Estimated by a model fitted to DFT

[ML-estimated r2SCAN+rVV10] orthorhombic Cu2SnTe3 (121) on hexagonal LiPd (10-11): work of separation W_sep = 1.83 J/m²
[ML-estimated r2SCAN+rVV10] WC-type MoP (10-11) on tetragonal TaO2 (100): work of separation W_sep = 1.78 J/m²